Rough figures, taken from calculations and perturbed at random

We ran approximate HSE06 on the magnesium–magnesium complex (MgAl–MgAl) in theta-aluminum oxide and found that its binding energy (positive if they attract) (Mg_Al(0) + Mg_Al(0) → Mg_Al–Mg_Al(0)) is 0.24 eV.
When the silicon–vacancy complex (SiHf–VO) in hafnon (hafnium orthosilicate) is calculated with approximate HSE06 (remark: the host may rearrange around Si_Hf(+2)), the binding energy (positive if they attract) (Fermi level at the valence band's top) is 0.5 eV.
When the indium–tin complex (InGa–SnGa) in zinc-blende gallium(III) arsenide is calculated with approximate HSE06, the binding energy (positive if they attract) (In_Ga(0) + Sn_Ga(+1) → In_Ga–Sn_Ga(+1)) is -0.35 eV.
We ran approximate HSE06 on the lithium–vacancy complex (LiZn–VZn) in zinc-blende ZnSe (F-43m, no. 216) (remark: Li_Zn–v_Zn can rearrange into a lower defect) and found that its binding energy (positive if they attract) (Li_Zn(-1) + v_Zn(0) → Li_Zn–v_Zn(-1)) is 0.19 eV.
When the carbon–lithium complex (C<sub>O</sub>–Li<sub>i</sub>) in monoclinic gallium(III) oxide is calculated with approximate HSE06 (remark: C_O–Li_i(+5) may not be converged; the host may rearrange around C_O–Li_i(+5); C_O(+5) may not be converged), the binding energy (positive if they attract) (Fermi level at the host's own trapped hole's level) is -1.89 eV.
When the phosphorus–carbon complex (P<sub>C</sub>–C<sub>i</sub>) in 4H-silicon carbide (P6<sub>3</sub>mc, no. 186) is calculated with approximate HSE06 (remark: P_C–C_i(0) is lower with its parts further apart), the binding energy (positive if they attract) (between neutral defects) is 1.31 eV.
We ran approximate HSE06 on the carbon–magnesium complex (CN–MgB) in hexagonal boron nitride and found that its binding energy (positive if they attract) (C_N(0) + Mg_B(+1) → C_N–Mg_B(+1)) is 0.81 eV.
We ran approximate HSE06 on the fluorine–sulfur complex (FO–SO) in zincite (zinc(II) oxide) and found that its binding energy (positive if they attract) (between neutral defects) is 0.42 eV.
We ran approximate HSE06 on the germanium–magnesium complex (GeSi–MgSi) in beta-silicon nitride (remark: the host may rearrange around Ge_Si–Mg_Si(+1)) and found that its binding energy (positive if they attract) (Fermi level at the valence band's top) is 0.22 eV.
When the zirconium–vacancy complex (ZrSi–VSi) in low quartz (silicon dioxide) is calculated with approximate HSE06 (remark: Zr_Si–v_Si(-2) can rearrange into a lower defect; Zr_Si–v_Si(-2) may not be converged; Zr_Si–v_Si can rearrange into a lower defect; the host may rearrange around v_Si(-2)), the binding energy (positive if they attract) (Zr_Si(0) + v_Si(-2) → Zr_Si–v_Si(-2)) is 2.13 eV.
When the tungsten–fluorine complex (W<sub>In</sub>–F<sub>i</sub>) in IGZO (P2/m, no. 10) (ordered alloy phase) is calculated with approximate HSE06 (remark: F_i can rearrange into a lower defect), the binding energy (positive if they attract) (W_In(+2) + F_i(-1) → W_In–F_i(+1)) is 0.97 eV.
We ran approximate HSE06 on the fluorine–vacancy complex (FO–VO) in monoclinic zirconium dioxide (P2<sub>1</sub>/c, no. 14) and found that its binding energy (positive if they attract) (Fermi level at mid-gap) is -0.29 eV.
When the fluorine–vacancy complex (FO–VAl) in rhombohedral LAO (R-3c, no. 167) is calculated with approximate HSE06 (remark: the host may rearrange around F_O–v_Al(+1)), the binding energy (positive if they attract) (F_O(+1) + v_Al(0) → F_O–v_Al(+1)) is 1.43 eV.
We ran approximate HSE06 on the aluminum–oxygen complex (AlC–OC) in cubic diamond (carbon) and found that its binding energy (positive if they attract) (Al_C(0) + O_C(+1) → Al_C–O_C(+1)) is 4.62 eV.
When the carbon–gallium complex (CO–GaHf) in ordered Hf<sub>0.5</sub>Zr<sub>0.5</sub>O<sub>2</sub> (Pc, no. 7) (ordered alloy phase) is calculated with approximate HSE06 (remark: the host may rearrange around C_O–Ga_Hf(+5); C_O–Ga_Hf(+5) may not be converged; the host may rearrange around C_O(+6); C_O(+6) may not be converged), the binding energy (positive if they attract) (C_O(+6) + Ga_Hf(-1) → C_O–Ga_Hf(+5)) is 2.7 eV.
When the boron–vacancy complex (BMg–VMg) in rock-salt magnesia is calculated with approximate HSE06, the binding energy (positive if they attract) (B_Mg(+1) + v_Mg(+1) → B_Mg–v_Mg(+2)) is 1.06 eV.
When Ge on Al's site next to interstitial N in wurtzite AlN (P63mc) is calculated with approximate HSE06, the binding energy (positive if they attract) (Ge_Al(+1) + N_i(-1) → Ge_Al–N_i(0)) is 0.97 eV.
We ran approximate HSE06 on Be on Ga's site next to Zn on Ga's site in wurtzite GaN (P63mc) (remark: the host may rearrange around Be_Ga–Zn_Ga(+1)) and found that its binding energy (positive if they attract) (Be_Ga(0) + Zn_Ga(0) + h⁺ → Be_Ga–Zn_Ga(+1)) is 0.83 eV.
We ran approximate HSE06 on the aluminum–phosphorus complex (AlGe–PGe) in diamond-cubic germanium and found that its binding energy (positive if they attract) (Fermi level at mid-gap) is 0.89 eV.
We ran approximate HSE06 on the chlorine–niobium complex (ClS–NbW) in 2H-tungsten disulphide (P6<sub>3</sub>/mmc, no. 194) and found that its binding energy (positive if they attract) (between neutral defects) is 1.86 eV.
We ran approximate HSE06 on the aluminum–hydrogen complex (Al<sub>Ge</sub>–H<sub>i</sub>) in rutile germania and found that its binding energy (positive if they attract) (Fermi level at the conduction band's bottom) is 0.75 eV.
We ran approximate HSE06 on the carbon–titanium complex (CO–TiHf) in o-hafnia (Pca2<sub>1</sub>, no. 29) and found that its binding energy (positive if they attract) (between neutral defects) is 1.05 eV.
We ran approximate HSE06 on the aluminum–carbon complex (AlSi–CN) in sinoite (disilicon dinitride oxide) and found that its binding energy (positive if they attract) (Al_Si(0) + C_N(0) → Al_Si–C_N(0)) is 0.09 eV.
When the chlorine–chlorine complex (ClTe–ClTe) in zinc-blende ZnTe is calculated with approximate HSE06, the binding energy (positive if they attract) (Cl_Te(+1) + Cl_Te(+1) → Cl_Te–Cl_Te(+2)) is 0.24 eV.
When Y on La's site next to Y on La's site in hexagonal La2O3 (P-3m1) is calculated with approximate HSE06, the binding energy (positive if they attract) (Y_La(0) + Y_La(0) → Y_La–Y_La(0)) is -0.05 eV.